crystal  space group  theory  remark  result
Ta₃Zr  Cmmm  ML-DFT (r2SCAN)  -  estimated band-gap energy 0.00 eV
BCl₃Th₂(20-1) slab  C2/m  ML-r2SCAN+rVV10  -  ionisation energy 3.98 eV
AlNi₂Sc₃  P4/mmm  ML-PBEsol with spin–orbit coupling  -  electrical resistivity at 300 K 20.1 micro-ohm cm
Ga₂Se₈Tm₅  Immm  ML-DFT (r2SCAN)  4f levels left out  estimated band-gap energy 0.00 eV